compound	symmetry	method	band gap Eg including spin-orbit coupling (r2SCAN) [eV]
Ba3Gd2WO9	P-3m1, no. 164	ML-r2SCAN + SOC	2.80
La4In4O11	P1	ML-r2SCAN + SOC	1.58
Sr2In4SiSeS7	P6322, no. 182	ML-r2SCAN + SOC	1.47
RbH2	C2/m, no. 12	ML-r2SCAN + SOC	3.39
Ag2Zr(TeO3)2F2	Cmce, no. 64	ML-r2SCAN + SOC	2.45
NaRbCO3	P-6	ML-r2SCAN + SOC	4.21
Ra2Ba2O(O2)3	P4/nmm, no. 129	ML-r2SCAN + SOC	2.28
C10H12YO2Cr4	P-1	ML-r2SCAN + SOC	0.93
NaHgCl3	Pnma, no. 62	ML-r2SCAN + SOC	3.05
ordered K0.5Na0.5GaCl4	Pm, no. 6	ML-r2SCAN + SOC	5.19
C3H10OCl	P21/m, no. 11	ML-r2SCAN + SOC	6.49
Cs2PdTeSe	Imm2, no. 44	ML-r2SCAN + SOC	0.92
Bi2RhS4Cl	C2/m, no. 12	ML-r2SCAN + SOC	0.71
S12H14ClAs3	P-1	ML-r2SCAN + SOC	3.17
CaCr2Se4	P2/m, no. 10	ML-r2SCAN + SOC	0.71
CuAlSn2P4	Pmn21, no. 31	ML-r2SCAN + SOC	0.72
C6H8N2Zn2	P-1, no. 2	ML-r2SCAN + SOC	3.48
Li4Ca3Ge2N6	C2/m	ML-r2SCAN + SOC	3.12
NaLiV2Mo2O12	P1	ML-r2SCAN + SOC	2.55
C26H22N4Se10Mg2	P-1, no. 2	ML-r2SCAN + SOC	1.19
Lu(TeO3)F	P21/m, no. 11	ML-r2SCAN + SOC	3.61
Fr3B6H12S4Cl	Pm, no. 6	ML-r2SCAN + SOC	4.99
B10H8Cu3I3N2S	P-1	ML-r2SCAN + SOC	2.13
CsK3ZnSn2	P63/mmc	ML-r2SCAN + SOC	0.54